Source of all values: a machine-learned model estimating the named method's output, not calculations or measurements. Some random noise has been added.

The entry for Cu2O with the Zn_i defect sitting right next to substitutional P on the O site records the estimated HSE06 neutral binding energy (referenced to the two isolated neutral defects, positive if pairing is favoured) as about 2.07 eV.
Q: What is the estimated HSE06 association energy (energy released on pairing, with all species neutral) for Sb substituting for N paired with an interstitial Ti atom at nearest-neighbour distance in Si3N4 (P63/m)? A: -0.1 eV.
In estimated HSE06, the neutral complex binding energy associated with SiGe (F-43m) containing the Sc_i defect and a single Hf atom replacing Si as nearest neighbours is about 1.7 eV.
Method: estimated HSE06; property: neutral binding energy (referenced to the two isolated neutral defects, positive if pairing is favoured); structure: a pair of adjacent defects in zinc-blende GaAs comprising a vacancy left by a missing As atom and an extra F atom between lattice sites; value: 3.4 eV.
